{"compound": "Ba2Gd2NiTe2O12", "space_group": "R-3", "method": "ML-r²SCAN+U", "m_h [m_e]": 5.6}
{"compound": "brannerite-type thorium titanate", "method": "ML-r²SCAN+U", "m_h [m_e]": 2.02}
{"compound": "NaLi5ZnTe4", "space_group": "Cmcm", "method": "ML-r²SCAN+rVV10, without spin-orbit coupling, averaged at 300 K, over all directions", "mean hole effective mass m_h* [m_e]": 0.75}
{"compound": "Sr2AlAsO6", "space_group": "C2/c", "method": "ML-r2SCAN", "m_h [m_e]": 1.98}
{"compound": "C12H8MgN3O5", "space_group": "P-1", "method": "ML-r²SCAN+rVV10", "m_h [m_e]": 13.7}
{"compound": "Ba16SrSn7Te21S3", "space_group": "C2/c", "method": "ML-r²SCAN+rVV10", "m_h [m_e]": 1.95}
{"compound": "PbGa3O(IO4)3", "space_group": "P21/m", "method": "ML-r²SCAN+U", "m_h [m_e]": 5.8}
{"compound": "CuCeH2Br8", "space_group": "P-1", "method": "ML-r²SCAN+rVV10", "m_h [m_e]": 3.8}
{"compound": "MgCdH8C12S6", "space_group": "Cc", "method": "ML-r²SCAN, averaged at 300 K, over all directions", "mean hole effective mass m_h* [m_e]": 7.9}
{"compound": "Na2UGeO6", "space_group": "Fmm2", "method": "ML-r²SCAN+rVV10", "m_h [m_e]": 3.7}
{"compound": "CaDySbO6", "space_group": "P-31c", "method": "ML-r2SCAN", "m_h [m_e]": 5.3}
{"compound": "IrSi7O16", "space_group": "R3", "method": "ML-r2SCAN", "m_h [m_e]": 15.6}